Machine-learning estimates for materials that may not exist.

ML-r2SCAN+rVV10 gives Ru(0001) in contact with B-terminated Mo$_2$B(001) (CuAl2 structure) (remark: this method failed a lab check) a W$_{sep}$ of 5.19 J m⁻².
ML-HSE06 hybrid DFT gives a-Ge$_{53}$Se$_{47}$ (remark: a learned potential made the glass) an estimated band gap excluding tail states of 1.73 eV.
ML-HSE06 hybrid DFT gives the (001) surface plane of VBi$_3$TeO$_{10}$ (space group C2/m) (from the bulk band edges) an ionization potential (IP) of 7.28 eV.
ML-r2SCAN meta-GGA gives the (001) surface plane of PdO$_2$ (palladium dioxide) (space group P2$_1$/c) an ionization potential (IP) of 6.90 eV.
ML-r2SCAN meta-GGA gives a-K$_2$O–TiO$_2$–Al$_2$O$_3$ (34.1 mol% K$_2$O, 51.9 mol% TiO$_2$, 14.1 mol% Al$_2$O$_3$) (remark: a learned potential made the glass) a static dielectric constant of 10.0.
ML-HSE06 hybrid DFT gives a Sm-on-Ca substitution in Ca$_4$SiN$_4$ (space group P2$_1$/c) (remark: further charges may be stable; 4f levels left out) a transition level ε(+1/0) measured from the VBM of 2.41 eV.
ML-r2SCAN+rVV10 predicts that R$\bar{3}$m PtCoO$_2$(0001) deposited on I23 Bi$_{12}$SiO$_{20}$(100) (remark: this method failed a lab check) has a W$_{sep}$ of 2.58 J m⁻².
ML-r2SCAN meta-GGA predicts that Rb$_2$Pt$_4$O$_9$ (space group C2/m) has a static relative permittivity of 8.2.
ML-r2SCAN+rVV10 gives Fd-3m ZrMo2(110) on P-43m Cu3NbS4(110) (remark: this method failed a lab check) a W$_{sep}$ of 2.85 J m⁻².
ML-r2SCAN with HSE06's shift predicts that a-Ge$_{42}$Te$_{32}$Se$_{26}$ (remark: a learned potential made the glass; this method failed a lab check) has an estimated band gap energy by the Tauc method of 0.63 eV.
ML-DFT (PBEsol) predicts that Cr$_2$MnPt$_9$ (space group P4/mmm) has a ρ(300 K) of 21.9 μΩ·cm.
ML-r2SCAN meta-GGA predicts that amorphous Zr63Si37 oxide (remark: a learned potential made the glass) has a static dielectric constant of 14.0.
ML-r2SCAN meta-GGA gives Y5HgAs3Pd2 (space group I4/mcm) an average linear thermal expansivity at T = 300 K of 12.3 ppm/°C.
ML-r2SCAN+rVV10 predicts that Pm-3m TbHg(110) on Fd-3m La2Zr2O7(110) (remark: this method failed a lab check) has a W$_{sep}$ of 1.23 J m⁻².
ML-r2SCAN+rVV10 with HSE06 band edges predicts that P$\bar{3}$m1 CaI$_2$(0001) covered by Cmcm TlI(010) has a valence band discontinuity ΔE$_v$ (positive if higher in TlI) of 1.63 eV.
ML-r2SCAN+rVV10 predicts that a-Si$_{0.71}$Ca$_{0.19}$B$_{0.1}$O$_{1.22}$N$_{0.36}$ (remark: a learned potential made the glass) has a formation energy per atom (E$_{form}$) of -2.53 eV per atom.
ML-r2SCAN+rVV10 predicts that C8H14NO7V (space group P-1) (remark: without LO-TO splitting) has a highest optical phonon frequency at Γ of 3325 cm^-1.
ML-r2SCAN meta-GGA gives the (411) surface of Pd4Pt4Cd (space group I4/mmm) a vacuum work function of 5.10 eV.
ML-r2SCAN+rVV10 gives NaAgPdBr$_6$ (space group P$\bar{3}$1c) a hole mass of 2.77 mₑ.
ML-r2SCAN with HSE06's shift gives a-Se$_{55}$Te$_{28}$P$_9$Sb$_8$ (remark: a learned potential made the glass; this method failed a lab check) an estimated band gap energy by the Tauc method of 0.99 eV.
ML-r2SCAN+rVV10 predicts that Fm$\bar{3}$m ZrC(100) deposited on P6$_3$/mmc VP(10$\bar{1}$0) (remark: this method failed a lab check) has a W$_{sep}$ of 1.63 J m⁻².
ML-r2SCAN+rVV10 gives 2L-NbFeSe$_4$ (remark: this method failed a lab check) a work of separation W$_{sep}$ of 0.356 J m⁻².
ML-r2SCAN with HSE06 band edges predicts that the interface between Rh$_2$Sn and Si(001), with Be segregated at the interface (remark: this method failed a lab check) has an n-type Schottky barrier of 0.67 eV.
ML-DFT (PBEsol) predicts that Y$_{16}$Ge$_{13}$ (space group P$\bar{6}$2m) has a compression modulus of 78 GPa.
ML-r2SCAN meta-GGA gives a-SiO$_2$–B$_2$O$_3$–HfO$_2$ (77.3 mol% SiO$_2$, 10.5 mol% B$_2$O$_3$, 12.2 mol% HfO$_2$) (remark: a learned potential made the glass) a static dielectric constant of 4.55.
ML-r2SCAN meta-GGA predicts that a neutral Y vacancy in YPtGe (space group Pmmn) (Y-rich) has a formation energy E$_f$ of 4.03 eV.
ML-r2SCAN+rVV10 gives Sc2AlGaP2 (space group P63/mmc) a shear elastic modulus of 56 GPa.
ML-r2SCAN+U gives BaCo2Ge3Ru4O20 (space group P-1) a shear elastic modulus of 81 GPa.
ML-r2SCAN+rVV10 gives P2/c InNbO$_4$(110) deposited on F$\bar{4}$3m VFeSb(110), fit 2 (remark: this method failed a lab check) a W$_{sep}$ of 1.87 J m⁻².
ML-r2SCAN meta-GGA predicts that AuSn on Ge(110) has an areal energy density of the interface of 0.63 J m⁻².
ML-r2SCAN meta-GGA predicts that amorphous SiO$_2$/HfO$_2$ with a mixed-oxide dipole layer (75% Ca, 25% Dy) (remark: a learned potential made the glass; this method failed a lab check; the HfO2 is largely crystalline) has a Vth change of -0.770 V.
ML-r2SCAN+rVV10 predicts that monolayer SnSe$_2$ in contact with Co(0001) has a rigid work of separation of 3.30 J m⁻².